Approximate values from a learned model (not simulated directly)

Calculations on the β-(AlₓGa₁₋ₓ)₂O₃ (x = 0.625)/β-(InₓGa₁₋ₓ)₂O₃ (x = 0.25) heterojunction on β-AlGaO₃(2̄01) with an ML model of a dielectric-dependent hybrid + SOC (remark: this method failed a lab check) yield a valence band offset ΔE_v (positive if lower in the second layer) of -0.68 eV.
With ML-r2SCAN+rVV10, we obtain for amorphous Ge12Se81Te7 (remark: a learned potential made the glass) an elastic modulus (E) of 12.9 GPa.
With ML-r2SCAN with HSE06 band edges, we obtain for CrB on BeTe(110) (remark: this method failed a lab check) a Φ_Bn of 1.54 eV.
With ML-DFT-r2SCAN, we obtain for a (110) slab of SnGa₄Zn (space group C2/m) a γ_surf of 0.48 J/m^2.
With ML-RPBE, we obtain for a (201) slab of InNi₂Sr (space group Pmma) a H adsorption energy (RPBE) of -0.53 eV.
Calculations on the (331) surface of Fe2TiAl (space group Fm-3m) with ML-DFT-r2SCAN yield an E_vac − E_F of 4.07 eV.
Calculations on Li2Cu2(N2O7)F2 (space group C2/c) with ML-PBEsol+U yield a static relative permittivity of 7.2.
Calculations on the Au(111)/GaSb(110) interface with ML-r2SCAN+rVV10 (remark: this method failed a lab check) yield an interface separation energy of 1.30 J/m^2.
Calculations on amorphous HfO₂-TiO₂-SrO (27 mol% TiO₂ and 7 mol% SrO, balance HfO₂) with ML-DFT-r2SCAN (remark: a learned potential made the glass) yield an ε(0) of 20.5.
With ML-DFT-r2SCAN, we obtain for crystalline W₃TiN₄ on a HfO₂ substrate (remark: a learned potential made the glass) an ideal work of separation with unrelaxed surfaces of 2.39 J/m^2.
With ML-r2SCAN+rVV10, we obtain for Sr₆P₃N (space group R3̄) an average electron effective mass of 0.277 mₑ.
Calculations on amorphous Si₀.₄₁Y₀.₃₇Ta₀.₂₂OxNy (N/(N+O) = 0.32) with ML-DFT-r2SCAN (remark: a learned potential made the glass) yield a formation energy of -2.60 eV per atom.
Calculations on Ta7Nb12N20 (space group R-3m) with ML-DFT-r2SCAN yield a plasma energy of 4.11 eV.
With ML-DFT-r2SCAN, we obtain for CdLu₂S₄ thiospinel (evaluated at temperature T = 300 K) an isotopically pure lattice thermal conductivity of 6.5 W/(m·K).
With ML-r2SCAN+rVV10, we obtain for Pm-3m ScAl3(110) on P-3m1 La2O3(0001) (remark: this method failed a lab check) an interface separation energy of 1.43 J/m^2.
Calculations on BaNi4As12 (space group Im-3) with ML-r2SCAN+rVV10 yield a plasma energy of 3.28 eV.
Calculations on amorphous Sb₄Se₉₆ with ML-r2SCAN with HSE06's shift (remark: a learned potential made the glass; this method failed a lab check) yield a predicted E_g (Tauc) of 1.39 eV.
With an ML model of a dielectric-dependent hybrid + SOC, we obtain for the β-(AlₓGa₁₋ₓ)₂O₃ (x = 0.75)/β-AlGaO₃ heterojunction on β-Al₀.₂₅In₀.₂₅Ga₁.₅O₃(001) (remark: this method failed a lab check) a valence band offset ΔE_v (positive if lower in the second layer) of -0.16 eV.
With ML-r2SCAN and PBEsol+U, we obtain for SiGePtO₆ (space group P3m1) a static relative permittivity of 12.1.
Calculations on the In₀.₅₆₂₅Al₀.₄₃₇₅As₀.₆₈₇₅P₀.₃₁₂₅/Al₀.₅Ga₀.₅As₀.₄₃₇₅Sb₀.₅₆₂₅ heterojunction on AlAs₀.₁₈₇₅Sb₀.₈₁₂₅(001) with ML-HSE06 + SOC (remark: this method failed a lab check) yield a valence band offset ΔE_v (positive if lower in the second layer) of -0.42 eV.
Calculations on Hf₅P₂Te₄ (space group R3̄m) with ML-DFT-HSE06 yield a predicted energy band gap of 0.00 eV.
Calculations on amorphous As30Si36Te34 with an ML model of a learned potential yield a density of 4.29 g/cm3.
Calculations on O replacing N (O_N) in WN₂ (space group R3m) with ML-DFT-HSE06 (remark: further charges may be stable) yield an E(0/-) - E_VBM of 1.46 eV.
Calculations on the monolayer WSSe (Se side down)/In(101) interface with ML-r2SCAN+rVV10 with HSE06 band edges (remark: this method failed a lab check) yield a Φ_Bn of 0.70 eV.